Predictions of a model fitted to DFT for known or invented materials:

With ML-r²SCAN+rVV10, we obtain for Y2NiSnSe6 in P-1 an energy separation ΔE to the next valence band of 0.152 eV. With ML-r²SCAN, we obtain for CsN7P4 in #62 an energy separation ΔE to the next valence band of 0.002 eV. With ML-r²SCAN+rVV10, we obtain for LaInSe3 in P2/m an energy separation ΔE to the next valence band of 0.146 eV. Calculations on C7H5Br2O2Al in #11 with ML-r²SCAN+rVV10 yield an energy separation ΔE to the next valence band of 0.003 eV. With ML-r²SCAN+rVV10, we obtain for Sc2Te3 in R-3c an energy separation ΔE to the next valence band of 0.029 eV. With ML-r²SCAN, we obtain for Cd6SSe5 in #12 an energy separation ΔE to the next valence band of 0.005 eV. With ML-r²SCAN+rVV10, we obtain for AuBr5ORb3Tl in #186 an energy separation ΔE to the next valence band of 0.002 eV. Calculations on K6S3Se3U in #12 with ML-r²SCAN+rVV10 yield an energy separation ΔE to the next valence band of 0.090 eV. Calculations on CaF4Sr in #4 with ML-r²SCAN yield an energy separation ΔE to the next valence band of 0.001 eV. With ML-r²SCAN, we obtain for Ba2Si2Te in #122 an energy separation ΔE to the next valence band of 0.088 eV. With ML-r²SCAN+rVV10, we obtain for Br2H6N in #7 an energy separation ΔE to the next valence band of 0.005 eV. Calculations on AgCl6NaZn2 in #15 with ML-r²SCAN+rVV10 yield an energy separation ΔE to the next valence band of 0.002 eV.